Predictions of a model fitted to DFT for known or invented materials (not first-principles results)

## melt-quenched amorphous silicon aluminum phosphorus oxide (Al/(Si+Al+P) = 0.47, P/(Si+Al+P) = 0.04)
ML-r²SCAN results
remark: a learned potential made the glass
ε(0): 5.4

## melt-quenched amorphous SiBaON (31.3 at.% Si, 8.3 at.% Ba, 39.2 at.% O and 21.1 at.% N)
ML-r²SCAN results
remark: a learned potential made the glass
ε(0): 8

## amorphous W61Al39 oxide
ML-r²SCAN results
remark: a learned potential made the glass
ε(0): 8

## melt-quenched amorphous aluminum silicon titanium oxide (Si/(Al+Si+Ti) = 0.29, Ti/(Al+Si+Ti) = 0.18)
ML-r²SCAN results
remark: a learned potential made the glass
ε(0): 8